Estimates for ideal, clean interfaces

estimated r2SCAN+rVV10 gives cubic ZnSe(100) with a cubic SrPd2(100) overlayer (remark: this method failed a lab check: work of separation) a work of separation of 1.95 J/m2.
estimated r2SCAN+rVV10 predicts that tetragonal InGaP2(112) [zincblende (110)] with a hexagonal Hf5Ge3(10-10) overlayer (remark: this method failed a lab check: work of separation) has a work of separation of 2.66 J/m2.
estimated r2SCAN+rVV10 gives Fm-3m Co(100) on P21/m TiS3(10-1) (remark: this method failed a lab check: work of separation) a work of separation of 2.38 J/m2.
estimated r2SCAN+rVV10 gives monoclinic Ca3V2O8(201) with a tetragonal Bi2O2Se(112) overlayer a work of separation of 0.56 J/m2.